A machine-learned model estimated all of the following values to approximate the stated functional; they are not calculations or measurements. Some random noise has been added.

The interface segregation energy (referenced to the dopant inside the semiconductor, negative if the best interface site attracts it) that surrogate r2SCAN assigns to Er2Pt (relaxed from COD 1524412) on SiGe(110) with the Al interstitial at the interface (remark: an idealized interface) is about -2.4 eV.
With the surrogate HSE06 functional, the trap binding energy (last interstitial only, all species neutral, positive if trapped) for an interstitial H atom held at the In3V cluster in Ge works out to 1.96 eV.
In the case of a pair of adjacent defects in AlN comprising Si at a site normally held by Al and the Ru interstitial, the binding energy (neutral pair relative to its separate neutral parts, positive if bound) from surrogate HSE06 is 0.8 eV.
Result for corundum-type In2O3(0001) coated with Ru(0001), with an amount of Cl equivalent to 0.69 ML at the boundary (remark: not checked against measurements), surrogate r2SCAN level, film-substrate work of separation (including relaxation, with the impurity remaining on the surface where it is more stable): about 0.3 J/m2.
Based on surrogate HSE06, the pair binding energy (neutral charge states, negative if unbound) for interstitial Ti and an interstitial Cr atom on neighbouring sites in quartz-type GeO2 is estimated at -0.3 eV.
Question: For a complex of Zn on the W sublattice and a single Na interstitial at nearest-neighbour separation in bulk 2H-WSe2, what is the binding energy (neutral pair relative to its separate neutral parts, positive if bound) in surrogate HSE06? Answer: 1.36 eV.
Estimated interstitial detachment energy (cost of moving the added interstitial far from the cluster, all species neutral) for a vacancy with two Bi on neighbouring lattice sites in silicon with a single Cu interstitial attached (surrogate HSE06): 2.5 eV.
The table lists the surrogate HSE06 pair binding energy (neutral charge states, negative if unbound) for the nearest-neighbour pair of a single Na atom replacing Zr and the N-on-O substitution in monoclinic ZrO2 as 1.5 eV.
With surrogate HSE06, the defect-defect binding energy for a complex of Mg at a site normally held by Ge and Cr occupying one Si site at nearest-neighbour separation in SiGe, ordered as zinc blende (the real alloy is random) (remark: all defects neutral) is 1.1 eV.
In this work, the defect-pair binding energy for substitutional La immediately neighbouring a single Mn interstitial in silicon (remark: all defects neutral) at the surrogate HSE06 level is 2.4 eV.
With exchange and correlation described by surrogate HSE06, the binding energy (separated minus paired, all defects neutral) for Bi occupying one La site and Ti occupying one La site side by side in La2O3 is about 0.84 eV.
The table lists the surrogate r2SCAN+rVV10 work of adhesion (energy per area to part the interface into relaxed surfaces, leaving the impurity where the energy is lower) for TiN(001) on C-ended W2C(110) (ζ-Fe2N structure) with 8.8e14 N atoms per square centimetre between them (remark: this method has passed no lab check, and failed one on pairs that react) as about 1.9 J/m².
Modelling the first-neighbour pair formed by Hf substituting for Ga and interstitial Mn in β-Ga2O3 with surrogate HSE06, one finds that the pair binding energy (neutral charge states, negative if unbound) is 0.2 eV.
As for Co on Si(001) with one Ta atom in an interstitial position at the interface (remark: an idealized interface), the bulk-to-interface segregation energy with surrogate r2SCAN comes out at about -2.4 eV.
